Formula	Symmetry	Method	Remark	Result
(001)-oriented Mo$_{3}$Bi$_{2}$S$_{2}$ surface	C2/m	ML-DFT (r2SCAN)	-	surface energy per unit area 0.2 J/m2
Ta$_{4}$Rh$_{7}$Pt$_{9}$	P4/mmm	ML-DFT (r2SCAN)	-	elastic shear modulus 129 GPa
Zn$_{0.25}$Mg$_{0.75}$S$_{0.4375}$Te$_{0.5625}$–GaSb heterointerface grown on InAs(001)	-	ML-HSE06 + SOC	this method failed a lab check	valence band lineup (Zn$_{0.25}$Mg$_{0.75}$S$_{0.4375}$Te$_{0.5625}$ measured from GaSb) -1.5 eV
monolayer PdSe2 on Pd(111)	-	ML-r2SCAN+rVV10	-	W$_{ad}$ (unrelaxed) 1.8 J/m2